Approximate values from a learned model for possibly hypothetical materials.

Task: estimate the ML-HSE06 + SOC result for the ZnS1−xTex (x = 0.375)/AlxGa1−xAs (x = 0.5) heterojunction grown on GaAs(110) (remark: this method failed a lab check).
Answer: valence band lineup (ZnS0.625Te0.375 measured from Al0.5Ga0.5As) -0.32 eV

Task: estimate the ML-HSE06 + SOC result for In0.125Ga0.875As0.6875Sb0.3125/In0.6875Al0.3125P on GaAs(001) (remark: this method failed a lab check).
Answer: valence band lineup (In0.125Ga0.875As0.6875Sb0.3125 measured from In0.6875Al0.3125P) 1.08 eV

Task: estimate the ML-HSE06 + SOC result for In0.375Al0.4375Ga0.1875As/In0.125Al0.875Sb on InP(001) (remark: this method failed a lab check).
Answer: valence band lineup (In0.375Al0.4375Ga0.1875As measured from In0.125Al0.875Sb) -0.75 eV

Task: estimate the ML-HSE06 + SOC result for AlAs0.75Sb0.25/GaAs0.5Sb0.5 on InP(001) (remark: this method failed a lab check).
Answer: valence band lineup (AlAs0.75Sb0.25 measured from GaAs0.5Sb0.5) -0.59 eV

Task: estimate the ML-HSE06 + SOC result for the AlAs1−xSbx (x = 0.4375)/In0.625Al0.3125Ga0.0625As0.5P0.5 heterojunction grown on In0.55Ga0.45As(001) (remark: this method failed a lab check).
Answer: valence band lineup (AlAs0.5625Sb0.4375 measured from In0.625Al0.3125Ga0.0625As0.5P0.5) 0.27 eV

Task: estimate the ML-HSE06 + SOC result for the AlxGa1−xSb (x = 0.5)/InxAl1−xAs (x = 0.875) heterojunction grown on GaSb(110) (remark: this method failed a lab check).
Answer: valence band lineup (Al0.5Ga0.5Sb measured from In0.875Al0.125As) 0.45 eV

Task: estimate the ML-HSE06 + SOC result for the AlxGa1−xP (x = 0.8125)/AlxGa1−xP (x = 0.1875) heterojunction grown on GaP(001) (remark: this method failed a lab check).
Answer: valence band lineup (Al0.8125Ga0.1875P measured from Al0.1875Ga0.8125P) -0.37 eV

Task: estimate the ML-HSE06 + SOC result for the Hg0.6875Zn0.1875Cd0.125Te/HgxMg1−xTe (x = 0.3125) heterojunction grown on CdTe(001) (remark: this method failed a lab check).
Answer: valence band lineup (Hg0.6875Zn0.1875Cd0.125Te measured from Hg0.3125Mg0.6875Te) 0.59 eV